These calculated values have been blurred a little, so none is exact

We ran approximate HSE06 on a lanthanum dopant on a hafnium site complexed with a fluorine dopant on an oxygen site (LaHf–FO) in o-HfO₂ [Pca2₁, #29] and found that its E_bind (energy cost of separating the pair) for (F_O-La_Hf)⁰ from F_O⁺¹ + La_Hf⁻¹ is 0.62 eV.